Surrogate-model predictions for real and hypothetical materials (not simulated directly)

* SrGa₂P₂ (space group P2/m): ML-r²SCAN high-frequency dielectric constant ε_∞ (r2SCAN) 10
* (310)-oriented Zn₄LaAsSe₄ surface (space group I4/m): ML-r2SCAN+rVV10 surface energy 0.6 J/m²
* largely disordered BaW on amorphous Al2O3 with 7 O/nm² between them: ML-r²SCAN (remark: a learned potential made the glass) unrelaxed work of separation 2.1 J/m²
* MoC(10-10) on BaS₃(001): ML-r2SCAN+rVV10 with HSE06 band edges (remark: this method failed a lab check) Schottky barrier height for electrons 1.0 eV
* Co₄Pd₈PtAu₆S (space group Pmmm): ML-r²SCAN bulk elastic modulus 167 GPa
* non-crystalline (HfO₂)₀.₅₁₅(La₂O₃)₀.₁₉₈(ZrO₂)₀.₂₈₇: ML-r²SCAN (remark: a learned potential made the glass) dielectric constant κ (static) 22
* GaAs channel with a B₀.₈Al₀.₂O₁.₅ dielectric: ML-r2SCAN with hybrid band edges (remark: a learned potential made the glass; this method failed a lab check) conduction-edge offset (insulator relative to the semiconductor) 4.1 eV
* LiAsO₃ (space group Pnna), Cu on the Li site (Cu(Li)): ML-r2SCAN with HSE06 band edges (remark: further charges may be stable) (-/0) charge transition level above the VBM 4.6 eV
* (310)-oriented PbO₂ surface (space group P4₂/mnm): ML-r²SCAN surface energy 1.0 J/m²
* amorphous Sn93La7 oxide: ML-r2SCAN+rVV10 (remark: a learned potential made the glass) energy of formation -1.9 eV/atom
* Bi₇RhSb₂₄Se₄₈ (space group Cm): ML-r2SCAN+rVV10 shear modulus 14 GPa
* amorphous Si88Ti12 oxynitride with 28% N: an ML model of a learned potential dens. 2.6 g/cm3
* CaNiCoF₆ (space group P4₂nm): ML-r2SCAN+U shear modulus 31 GPa
* monolayer GaS in contact with TiC(100): ML-r2SCAN+rVV10 with HSE06 band edges (remark: this method failed a lab check) Schottky barrier height for electrons 0.7 eV
* amorphous Ru0.8Zr0.2O2 on 4H-SiC: ML-r2SCAN with hybrid band edges (remark: a learned potential made the glass; this method failed a lab check) conduction-edge offset (insulator relative to the semiconductor) -0.3 eV
* 4H-SiC channel with a Si₀.₇Al₀.₃O₁.₈₅ dielectric: ML-r2SCAN with hybrid band edges (remark: a learned potential made the glass; this method failed a lab check) conduction-edge offset (insulator relative to the semiconductor) 2.4 eV
* stack of two Nb₂S monolayers: ML-r2SCAN+rVV10 (remark: this method failed a lab check) work of separation W_sep 0.55 J/m²
* CdBi₄As₄Se (space group R3m), (Cd_Bi + Bi_Cd) defect complex, charge: 0: ML-r2SCAN+rVV10 formation energy of a pair of neighbouring anti-site defects 0.4 eV
* Mo in the Co matrix (T = 800 K): ML-r²SCAN grain-boundary segregation free energy ΔG_seg -0.3 eV
* (100)-oriented BaMnS₂O₇ surface (space group P-1), from the bulk band edges: ML-r2SCAN+U ionization potential (IP) 6.5 eV
* Pb₈Ti₁₅SiO₄₈ (space group Cm): ML-r²SCAN high-frequency dielectric constant ε_∞ (r2SCAN) 6.0
* amorphous Ti50Mn50: ML-r²SCAN (remark: a learned potential made the glass) energy of formation 0.1 eV/atom
* (111)-oriented TbN₃ surface (space group Pm-3m): ML-RPBE N adsorption energy (RPBE) 1.2 eV
* Sc₂Cd₂Te₃Se₂ (space group P-1): ML-r²SCAN isotropic average of the lattice thermal conductivity tensor at 300 K without isotopic disorder (phonon Boltzmann equation, r2SCAN meta-GGA) 1.4 W/(m K)